Rough figures, taken from calculations and perturbed at random

- bixbyite In2O3 (Ia-3), Mg in place of one In atom paired with a Zn atom occupying an In site: approximate HSE06 (remark: the host may rearrange around Mg_In–Zn_In(+1); the host may rearrange around Zn_In(+1)) binding energy (positive if they attract) (Mg_In(0) + Zn_In(+1) → Mg_In–Zn_In(+1)) 2.01 eV
- 3C-SiC, B on C's site next to N on C's site: approximate HSE06 binding energy when E_F lies at mid-gap 0.53 eV
- wurtzite BeO, Li-on-Be substitution directly beside a single Be vacancy: approximate HSE06 (remark: Li_Be–v_Be can rearrange into a lower defect) binding energy with pair and constituents neutral 1.24 eV
- α-Al2O3, nearest-neighbour pair of the Al vacancy and the Ga_Al substitutional defect: approximate HSE06 (remark: Ga_Al–v_Al can rearrange into a lower defect) -2/-3 ionization level above the VBM 1.41 eV
- h-BN, O on the N sublattice and the Al_B substitutional defect side by side: approximate HSE06 position of the +1/0 level above the VBM 3.86 eV
- monoclinic HfO2, In-on-Hf substitution next to a single Sc atom replacing Hf: approximate HSE06 complex binding energy, In_Hf(-1) + Sc_Hf(-1) → In_Hf–Sc_Hf(-2) -0.11 eV
- hafnon, HfSiO4, complex of substitutional B on the Si sublattice and F replacing an O atom: approximate HSE06 binding energy with pair and constituents neutral 6.43 eV
- Y3Al5O12 (Ia-3d), +1 state of interstitial Ru atoms, garnet, unpaired electrons: 1: approximate r2SCAN migration energy (along [1 1 1]) 0.51 eV
- zinc-blende BAs, arsenic vacancy: approximate HSE06 (remark: v_As(+1) can rearrange into a lower defect; v_As(0) can rearrange into a lower defect) thermodynamic +1/0 level above the valence band 0.94 eV
- TiO2 (I41/amd), S migration by the interstitial mechanism, anatase, charge +2: approximate HSE06 migration enthalpy (in all three dimensions) 1.62 eV
- zinc-blende GaSb, nearest-neighbour configuration of the Zn-on-Ga substitution and one Si atom in place of a host Sb atom: approximate HSE06 binding energy (positive if they attract) (Si_Sb(-1) + Zn_Ga(-1) → Si_Sb–Zn_Ga(-2)) -0.29 eV
- wurtzite AlN, H at an interstitial site paired with one O atom in place of a host N atom at nearest-neighbour distance: approximate HSE06 complex binding energy, O_N(+1) + H_i(+1) → O_N–H_i(+2) -0.46 eV
- zinc-blende ZnSe, Al on Zn's site next to In on Zn's site: approximate HSE06 E(+2/0) − E_VBM 1.84 eV
- monoclinic ZrO2 (P21/c), Al on the Zr sublattice adjacent to C on the O sublattice: approximate HSE06 +2/+1 thermodynamic level below the CBM 2.38 eV
- bixbyite Sc2O3, +3 state of the Cl_O–V_O complex: approximate r2SCAN kinetic barrier to long-range diffusion (in all three dimensions) 2.19 eV
- germanium, B_Ge-Li_i complex: approximate HSE06 binding energy evaluated at mid-gap 0.12 eV
- HfZrO4 (Pc), nearest-neighbour configuration of the La_Hf substitutional defect and Ti substituting for Hf, an ordered alloy: approximate HSE06 (remark: the host may rearrange around La_Hf–Ti_Hf(+1)) E(+1/0) − E_VBM 0.44 eV
- silicon, Se on Si's site next to Zn on Si's site: approximate HSE06 neutral complex dissociation energy 2.9 eV
- hexagonal GaN, Fe occupying one Ga site adjacent to Ga at an interstitial site: approximate HSE06 (remark: Fe_Ga–Ga_i(+1) has rearranged away from the named sites) binding energy of the neutral pair 3.35 eV
- rutile GeO2, F atom occupying an O site next to a H atom at an interstitial site: approximate HSE06 complex binding energy with E_F at the valence band's top -0.48 eV
- zinc-blende InP, one C atom in place of a host P atom immediately neighbouring the S_P substitutional defect: approximate HSE06 charge-neutral pair binding energy 1.57 eV
- CuAu-I ordered InGaAs2 (P-4m2), Si_Ga-Si_In pair, an ordered alloy: approximate HSE06 (remark: Si_Ga–Si_In(+2) can rearrange into a lower defect) binding energy (positive if they attract) (Si_Ga(+1) + Si_In(+1) → Si_Ga–Si_In(+2)) -0.07 eV
- InGaZnO4 (P2/m), complex of Sn on the In sublattice and the Sn-on-In substitution at nearest-neighbour separation, an ordered alloy: approximate HSE06 binding energy (Fermi level at mid-gap) -0.75 eV
- quartz (SiO2) (P3221), extra, interstitial H atom beside Hf in place of one Si atom: approximate HSE06 binding energy of the complex formed via Hf_Si(0) + H_i(+1) → Hf_Si–H_i(+1) 0.48 eV
- ZrSiO4 (I41/amd), H_i defect directly beside a vacant Zr site: approximate HSE06 (remark: the host may rearrange around v_Zr–H_i(+2); a lower state of v_Zr–H_i(+2) may be missing; the host may rearrange around v_Zr(+1); a lower state of v_Zr(+1) may be missing) binding energy with the Fermi level at the valence band's top 1.32 eV
- zinc-blende AlAs, Be atom occupying an Al site next to substitutional Be on the Al sublattice: approximate HSE06 charge transition level (0/-1) below the conduction band minimum 1.64 eV
- zinc-blende ZnS, mobile interstitial Ti with charge +2, unpaired electrons: 2: approximate HSE06 hopping barrier for long-range diffusion (in all three dimensions) 1.24 eV
- rhombohedral LiTaO3, diffusing He interstitials in the 0 charge state: approximate r2SCAN hopping barrier for long-range diffusion (in all three dimensions) 0.93 eV
- wurtzite ZnO, complex of a Li_Zn substitution and a Na_Zn substitution: approximate HSE06 (remark: a level of Li_Zn(0) may be missing; Li_Zn probably holds its hole too weakly here; a level of Na_Zn may be missing) charge-conserving binding energy for Li_Zn(0) + Na_Zn(-1) → Li_Zn–Na_Zn(-1) 0.68 eV
- bixbyite Y2O3, interstitial Co atoms in charge state +1, unpaired electrons: 2: approximate HSE06 migration energy (in all three dimensions) 1.15 eV
- MgO (Fm-3m), +2 state of Mn interstitial, rock-salt, unpaired electrons: 5: approximate r2SCAN migration enthalpy (in all three dimensions) 0.34 eV
- beta-Ga2O3, nearest-neighbor pair of a vacant O site and Li at a Ga site: approximate HSE06 reaction energy gain for Li_Ga(-1) + v_O(+2) → Li_Ga–v_O(+1) 1.69 eV